Values estimated by a neural network (not first-principles results).

amorphous SiO2/HfO2 with a mixed-oxide dipole layer (75% Nb, 25% Ce); ML-r2SCAN meta-GGA (remark: a learned potential made the glass; this method failed a lab check; the HfO2 is largely crystalline); gate threshold voltage shift: -0.384 V
amorphous SiO2/HfO2 with a mixed-oxide dipole layer (75% Sr, 25% Ho); ML-r2SCAN meta-GGA (remark: a learned potential made the glass; this method failed a lab check; the HfO2 is largely crystalline); gate threshold voltage shift: -0.992 V
amorphous SiO2/HfO2 with a mixed-oxide dipole layer (50% Mg, 50% Rb); ML-r2SCAN meta-GGA (remark: a learned potential made the glass; this method failed a lab check; the HfO2 is largely crystalline); gate threshold voltage shift: -1.282 V
amorphous SiO2/HfO2 with a mixed-oxide dipole layer (50% La, 50% Mo); ML-r2SCAN meta-GGA (remark: a learned potential made the glass; this method failed a lab check; the HfO2 is largely crystalline); gate threshold voltage shift: -0.442 V